Estimated by a model fitted to DFT

monoclinic HfO2, K interstitial paired with Nb occupying one Hf site at nearest-neighbour distance by ML-HSE06 → binding energy (positive if they attract) (between neutral defects) 1.57 eV
rock-salt MgO, K_i interstitial beside a scandium atom occupying a magnesium site by ML-predicted HSE06 → charge-neutral pair binding energy 0.52 eV
fluorite CeO2, Cu on Ce's site next to interstitial H by estimated HSE06 → energy gain upon Cu_Ce(-1) + H_i(+1) → Cu_Ce–H_i(0) 1.09 eV
wurtzite ZnO, Fe_Zn-S_O pair by ML-estimated HSE06 → stabilization energy of the pair in Fe_Zn(+2) + S_O(0) → Fe_Zn–S_O(+2) 0.1 eV